Approximate values from a learned model for materials that may not exist.

We ran ML-r2SCAN+rVV10 on C15H10MnO7 [C2/c, No. 15] and found that its formation enthalpy is -0.48 eV/atom.